compound; symmetry; theory; remark; result
H5C9SN4Cl; P-1, No. 2; ML-r²SCAN+rVV10; -; mh* 4.7 m_0
Nb(110) on ZnWO4(010) (wolframite structure); -; ML-r²SCAN+rVV10; this method failed a lab check; work of separation (WoS) 2.06 J/m²